{"compound": "La3Ni2PtGe3", "space_group": "P-62m", "method": "ML-DFT (r2SCAN)", "width of hyperbolic range [eV]": 0.000}
{"compound": "Ti3CrC", "space_group": "Cmcm", "method": "ML-DFT (r2SCAN)", "width of hyperbolic range [eV]": 0.000}
{"compound": "Sc2FePdGa4", "space_group": "Amm2", "method": "ML-DFT (r2SCAN)", "width of hyperbolic range [eV]": 0.000}
{"compound": "NiGeS", "space_group": "Pmn21", "method": "ML-r2SCAN+rVV10", "width of hyperbolic range [eV]": 0.000}
{"compound": "Y2HfPd3", "space_group": "P-3m1", "method": "ML-DFT (r2SCAN)", "width of hyperbolic range [eV]": 0.000}
{"compound": "Ba2TaGa", "space_group": "Cmcm", "method": "ML-DFT (r2SCAN)", "width of hyperbolic range [eV]": 0.000}
{"compound": "Y9Ga2Ge5Pd2C", "space_group": "P1", "method": "ML-DFT (r2SCAN)", "width of hyperbolic range [eV]": 0.000}
{"compound": "Ba2Au7Ga", "space_group": "P-4m2", "method": "ML-DFT (r2SCAN)", "width of hyperbolic range [eV]": 0.000}
{"compound": "Sc7Rh7Se8", "space_group": "Cm", "method": "ML-DFT (r2SCAN)", "width of hyperbolic range [eV]": 0.000}
{"compound": "MnGa8Cu18Rh8", "space_group": "P3m1", "method": "ML-DFT (r2SCAN)", "width of hyperbolic range [eV]": 0.000}
{"compound": "HfBaAl2", "space_group": "P4/mmm", "method": "ML-DFT (r2SCAN)", "width of hyperbolic range [eV]": 0.000}
{"compound": "LuNiSn2", "space_group": "Pnma", "method": "ML-DFT (r2SCAN)", "width of hyperbolic range [eV]": 0.000}
{"compound": "Pr4Al3O10", "space_group": "I4/mmm", "method": "ML-DFT (r2SCAN)", "width of hyperbolic range [eV]": 0.441}
{"compound": "Ta2Ru5Ag", "space_group": "P-6m2", "method": "ML-DFT (r2SCAN)", "width of hyperbolic range [eV]": 0.000}
{"compound": "Hf3Ti6Si4As2C2", "space_group": "C2", "method": "ML-DFT (r2SCAN)", "width of hyperbolic range [eV]": 0.000}
{"compound": "La8Ru3Rh", "space_group": "Cm", "method": "ML-DFT (r2SCAN)", "width of hyperbolic range [eV]": 0.000}